Estimates, from a fitted model

# ML-estimated volume per atom [Å³/atom]; ML-estimated Debye temperature [K]; ML-estimated formation enthalpy [eV/atom]; ML-estimated bulk modulus [GPa]; ML-estimated highest phonon frequency [meV]
KCu0.85Zn0.15F3: 13.5, 360, -2.5, 60, 66.5
YbSi2Nb2: 17.8, 360, -0.68, 139, 53.7
TbYP2O8 (space group I41/amd): 12.2, 520, -3.4, 141, 133
Zn3Sn3S9NO4: 23, 250, -0.80, 33.8, 116
K3AlP3NO9 (space group P213): 14.4, 430, -2.6, 48.5, 153
BaScSi4O10: 13.5, 580, -3.4, 120, 139
RbNd0.05Pr0.95Se2: 33, 210, -2.0, 35.8, 21.1
Gd2Ba2PtB10O22: 11.8, 430, -2.8, 81, 182